Surrogate-model predictions for possibly hypothetical materials (not calculations):

At the ML-r²SCAN+rVV10 level, double-layer CaPS3 (remark: this method failed a lab check) shows an energy per unit area required to separate the layers of 0.203 J/m².

At the ML-r²SCAN with HSE06 band edges level, a beryllium dopant on a silicon site in Zn2SiO4 [Pnma, orthorhombic] (remark: further charges may be stable) shows an acceptor ionization energy (0/1-) of 2.08 eV.

At the ML-r²SCAN with HSE06 band edges level, interstitial calcium in calcium niobium nitride Ca2NbN3 [C2/c, monoclinic] (remark: further charges may be stable) shows a (1+/0) defect level above the top of the valence band of 2.30 eV.

According to ML-r²SCAN+U, VCo13Cu7O29 [I-4m2] has an effective mass of holes of 7.4 m_0.